Machine-learning estimates, not calculations

compound  symmetry  case  method  remark  result
corundum (Al2O3)  -  complex formed by a F interstitial defect and a N-for-O substitution  surrogate hybrid DFT (HSE06)  shallow levels aren't counted  transition level above valence band (+1/0) 1.92 eV
4H-SiC  No. 186  complex formed by a Fe-for-Si substitution and a Bi-for-C substitution  ML-estimated hybrid DFT (HSE06)  shallow levels aren't counted  transition level above valence band (0/-1) 2.4 eV
wurtzite GaN  No. 186  complex formed by an Y-for-Ga substitution and a Li-for-Ga substitution  ML-predicted hybrid DFT (HSE06)  shallow levels aren't counted  transition level above valence band (-1/-2) 1.25 eV